Rough figures, taken from calculations and perturbed at random

{"formula": "HfZrO4", "sg": "Pc", "case": "complex of Sr substituting for Hf and the Al-on-Hf substitution at nearest-neighbour separation, an ordered alloy", "xc": "approximate HSE06", "remark": "the host may rearrange around Al_Hf–Sr_Hf(-1)", "-1/-3 level, VBM-referenced [eV]": 2.24}
{"formula": "β-Si3N4", "sg": "P63/m", "case": "V_N vacancy", "xc": "approximate HSE06", "ε(+3/+1) − E_V [eV]": 0.78}
{"formula": "2H-MoS2", "sg": "P63/mmc", "case": "Cl_S-Se_S complex", "xc": "approximate HSE06", "remark": "Cl_S–Se_S(0) has its parts in two layers", "thermodynamic charge transition level (+1/0) from the valence band [eV]": 0.72}
{"formula": "monoclinic ZrO2", "sg": "P21/c", "case": "Ca_Zr-Ga_Zr complex", "xc": "approximate HSE06", "remark": "the host may rearrange around Ca_Zr–Ga_Zr(+1); a lower state of Ca_Zr–Ga_Zr(+1) may be missing; the host may rearrange around Ca_Zr–Ga_Zr(0)", "transition level for +1/0 relative to the VBM [eV]": 0.69}
{"formula": "C", "sg": "Fd-3m", "case": "one Ge atom in place of a host C atom immediately neighbouring As occupying one C site", "xc": "approximate HSE06", "remark": "As_C–Ge_C(-1) has rearranged away from the named sites; the host may rearrange around As_C–Ge_C(-1)", "E(+1/-1) − E_VBM [eV]": 4.15}
{"formula": "cubic BAs", "case": "nearest-neighbor pair of a vacancy on the B site and Si at an As site", "xc": "approximate HSE06", "remark": "at or just beyond a band edge in HSE06", "E(+1/0) − E_VBM [eV]": 0.31}
{"formula": "monoclinic HfO2", "case": "N on O's site next to Ti on Hf's site", "xc": "approximate HSE06", "remark": "the host may rearrange around N_O–Ti_Hf(+5)", "thermodynamic +5/+3 level above the valence band [eV]": 1.03}
{"formula": "cubic Sc2O3", "sg": "Ia-3", "case": "complex of Si at a Sc site and Zr replacing a Sc atom", "xc": "approximate HSE06", "ε(+1/0) above the valence band maximum [eV]": 4.9}
{"formula": "sinoite (Si2N2O)", "case": "complex of a F atom occupying an O site and an O_N substitution", "xc": "approximate HSE06", "0/-2 charge-state transition energy above the VBM [eV]": 5.63}
{"formula": "β-Ga2O3", "case": "F_O-N_O pair", "xc": "approximate HSE06", "transition level above valence band (+2/+1) [eV]": 1.01}
{"formula": "bixbyite Y2O3", "case": "V_O defect with the O monovacancy as its nearest neighbour", "xc": "approximate HSE06", "energy of the +2/+1 transition above the valence band top [eV]": 3.65}
{"formula": "hafnon, HfSiO4", "case": "Ti on Hf's site next to interstitial H", "xc": "approximate HSE06", "position of the -2/-3 level above the VBM [eV]": 6.38}